Surrogate-model predictions

With ML-r2SCAN+rVV10, we obtain for P3121 IrGe4(0001) on R-3 Ba2BiSbO6(10-11) (remark: this method failed a lab check: work of separation) a work of separation of 1.5 J/m².
Calculations on the tetragonal LuPO<sub>4</sub>(110)/trirutile-type MgTa<sub>2</sub>O<sub>6</sub>(100) interface with ML-r2SCAN+rVV10 yield a work of separation of 2 J/m².
With ML-r2SCAN+rVV10, we obtain for Ba(110) on top of B<sub>2</sub>O<sub>3</sub>(01−11) (remark: this method failed a lab check: a work of adhesion's change between two substrates) a work of separation of 0.74 J/m².
With ML-r2SCAN+rVV10, we obtain for Bi(0001) on top of corundum-type Al<sub>2</sub>O<sub>3</sub>(11−20) (remark: this method failed a lab check: a work of adhesion's change between two substrates) a work of separation of 0.37 J/m².
Calculations on the hexagonal NbSe<sub>2</sub>(0001)/bct In(110) interface with ML-r2SCAN+rVV10 yield a work of separation of 0.77 J/m².
Calculations on the orthorhombic NiSi(001)/tetragonal TaAs(001) interface with ML-r2SCAN+rVV10 yield a work of separation of 3.95 J/m².
With ML-r2SCAN+rVV10, we obtain for the orthorhombic PtO<sub>2</sub>(100)/cubic ScPtSb(110) interface a work of separation of 3.59 J/m².
With ML-r2SCAN+rVV10, we obtain for the orthorhombic PtGe<sub>2</sub>(010)/chalcopyrite AgGaTe<sub>2</sub>(101) interface (remark: this method failed a lab check: work of separation) a work of separation of 1.02 J/m².
With ML-r2SCAN+rVV10, we obtain for the orthorhombic RuB<sub>2</sub>(100)/β-BiF<sub>3</sub>(010) interface (remark: this method failed a lab check: work of separation) a work of separation of 1.08 J/m².
With ML-r2SCAN+rVV10, we obtain for the cubic BaMoO<sub>3</sub>(100)/tetragonal Mo<sub>2</sub>B(001) interface a work of separation of 4.43 J/m².
With ML-r2SCAN+rVV10, we obtain for Pmn21 TaIrTe4(001) on Fm-3m Co(100) a work of separation of 1.42 J/m².
With ML-r2SCAN+rVV10, we obtain for the ε-Ni<sub>3</sub>N(11-21)/tetragonal Ag<sub>2</sub>BaGeS<sub>4</sub>(110) interface (remark: this method failed a lab check: work of separation) a work of separation of 1.74 J/m².
Calculations on the cubic LaSn<sub>3</sub>(111)/cubic Mo<sub>3</sub>Si(100) interface with ML-r2SCAN+rVV10 yield a work of separation of 2.73 J/m².
With ML-r2SCAN+rVV10, we obtain for the hexagonal NbB<sub>2</sub>(10-11)/cubic SiC<sub>2</sub>N<sub>4</sub>(111) interface (remark: this method failed a lab check: work of separation) a work of separation of 1.21 J/m².
With ML-r2SCAN+rVV10, we obtain for the hexagonal Cr<sub>2</sub>AlC(0001)/cubic ScPt<sub>3</sub>(100) interface a work of separation of 5.27 J/m².
With ML-r2SCAN+rVV10, we obtain for P63/mmc Re(0001) on Fm-3m Cs2ZrCl6(111) (remark: this method failed a lab check: work of separation) a work of separation of 0.4 J/m².
Calculations on Pm-3m Ca3SnO(110) on P-4m2 HgCdTe2(100) [zincblende (110)] with ML-r2SCAN+rVV10 yield a work of separation of 1.51 J/m².
Calculations on Pnma La2TiO5(001) on Fm-3m CeO2(110) with ML-r2SCAN+rVV10 yield a work of separation of 2.24 J/m².
With ML-r2SCAN+rVV10, we obtain for Mo(110) on top of YTaO<sub>4</sub>(−111) (remark: this method failed a lab check: a work of adhesion's change between two substrates) a work of separation of 1.68 J/m².
Calculations on the hexagonal Ti(0001)/rhombohedral InF<sub>3</sub>(0001) interface with ML-r2SCAN+rVV10 (remark: this method failed a lab check: work of separation) yield a work of separation of 4.29 J/m².
Calculations on the hexagonal LaCu<sub>2</sub>(0001)/A15 Nb<sub>3</sub>Au(100) interface with ML-r2SCAN+rVV10 yield a work of separation of 3.55 J/m².
Calculations on I41/amd ZrSiO4(100) on P-3m1 AgScSe2(10-10) with ML-r2SCAN+rVV10 yield a work of separation of 0.47 J/m².
Calculations on the CsCl-type HoRh(111)/hexagonal NbAu<sub>2</sub>(10-10) interface with ML-r2SCAN+rVV10 yield a work of separation of 4.11 J/m².
Calculations on the tetragonal Hf<sub>2</sub>Ge(211)/hexagonal Cd(0001) interface with ML-r2SCAN+rVV10 yield a work of separation of 1.92 J/m².
Calculations on the orthorhombic Cu<sub>3</sub>Sn(100)/β-Co(111) interface with ML-r2SCAN+rVV10 yield a work of separation of 3.04 J/m².
With ML-r2SCAN+rVV10, we obtain for Pb(001) on top of RuO<sub>2</sub>(101) (remark: this method has passed no lab check, and failed one on pairs that react) a work of separation of 1.24 J/m².
With ML-r2SCAN+rVV10, we obtain for Cu(111) on top of PtSi(210) (remark: this method has passed no lab check, and failed one on pairs that react) a work of separation of 2.7 J/m².
Calculations on the spinel MgSc<sub>2</sub>S<sub>4</sub>(100)/rhombohedral KLaO<sub>2</sub>(10-14) interface with ML-r2SCAN+rVV10 yield a work of separation of 1.06 J/m².
Calculations on I4/mcm Nb5Si3(101) on I4/mcm Mo5Ge3(101) with ML-r2SCAN+rVV10 yield a work of separation of 5.05 J/m².
With ML-r2SCAN+rVV10, we obtain for the rhombohedral Ti<sub>8</sub>C<sub>5</sub>(01-15)/layered hexagonal MgMoN<sub>2</sub>(10-10) interface (remark: this method failed a lab check: work of separation) a work of separation of 4.75 J/m².
Calculations on Cu<sub>3</sub>Au(111) on top of TiAl-terminated Ti<sub>3</sub>AlN(001) with ML-r2SCAN+rVV10 (remark: this method has passed no lab check, and failed one on pairs that react) yield a work of separation of 3.01 J/m².
With ML-r2SCAN+rVV10, we obtain for the D88 Ti<sub>5</sub>Si<sub>3</sub>(10-10)/inverse perovskite Ti<sub>3</sub>InN(111) interface a work of separation of 3.71 J/m².